Q: What does ML-r2SCAN+rVV10 with HSE06 band edges give for a fluorine dopant on a tellurium site in monoclinic Sr2CaTe3As4Se4 (C2/c) (in the growth environment that most promotes this defect) (remark: further charges may be stable)?
A: The defect formation energy E^f for a mid-gap Fermi level is 1.45 eV.

Q: What does ML-r2SCAN+rVV10 with HSE06 band edges give for a tellurium-site vacancy in triclinic RbKSiTe3 (P-1) (in the growth environment that most promotes this defect) (remark: further charges may be stable)?
A: The defect formation energy E^f for a mid-gap Fermi level is 1.21 eV.